Predictions of a model fitted to DFT for possibly hypothetical materials (not simulated directly)

With ML-r2SCAN, we obtain for Ta2Pt9Ni [P4/mmm] an intraband plasma frequency of 2.43 eV.
Calculations on ScPd9Zn2 intermetallic [P4/mmm, tetragonal] with ML-r2SCAN yield an intraband plasma frequency of 4.26 eV.